BMoO₁₀PTeTl in C2/m, #12 | ML-r2SCAN+U | bulk modulus: 51 GPa